Machine-learning estimates, not calculations

ML-HSE06 gives a P–Mn defect pair (P_C–Mnᵢ) in 4H-SiC a binding energy of the complex (energy released on pairing) for P_C• + Mnᵢ′ -> (P_C–Mnᵢ)× of 0.64 eV.
ML-predicted HSE06 gives Zr on Zn's site next to a vacancy of O in wurtzite ZnO in P63mc a binding energy of the complex (energy released on pairing) for Zr_Zn•• + Va_O•• -> (Zr_Zn–Va_O)•••• of -1.85 eV.